Estimates, from a fitted model

For each compound: ML-estimated thermal conductivity κ [W/(m K)]; ML-estimated highest phonon frequency [cm⁻¹]
Yb2Ho2Lu2Si6O21, 4.34, 1067
Sc₀.₂₂₄Zr₀.₈₉₆Ir₀.₉₈Sb₀.₉, 4.80, 242
Li₈SiS₆, 2.79, 574
AlAs₀.₃₅Sb₀.₆₅, 22.8, 357
Ni2Ge3S3, 4.32, 375
K3ScAg4Te2Se3, 0.481, 236
Bi₀.₈₇Sb₀.₁₃, 8.6, 111
KAsS2, 1.51, 396
IrLa₃S₆, 1.49, 361
Sn₃Zn₈Si, 22.9, 238
CdSiSe₃, 1.10, 506
Gd₂.₈₈Fe₅Pb₀.₁₂O₁₂, 4.04, 734
NiSi₂O₅, 6.4, 1105
Cu₃NbS₃.₇Se₀.₃, 3.19, 434
Ga₂Hg₅S₈, 0.82, 370
Zr0.8Y0.2O1.926, 2.09, 769